Estimated by a model fitted to DFT

Crystal & Space group & Case & Method & Result \\
\hline
YF3 & - & mobile interstitial Cr in the +1 charge state, orthorhombic & surrogate r2SCAN & energy barrier for diffusion (excluding formation) 1.29 eV \\
Ga2O3 & C2/m & Pd interstitial in charge state +2, β-phase & surrogate r2SCAN & hopping barrier for long-range diffusion 0.84 eV \\
ZrO2 & P42/nmc & Ge migration by the interstitial mechanism, tetragonal, charge 0 & surrogate r2SCAN & hopping barrier for long-range diffusion 1.29 eV \\
Y2O3 & Ia-3 & migration of interstitial chlorine, bixbyite, charge -1 & estimated r2SCAN & diffusion barrier 1.64 eV \\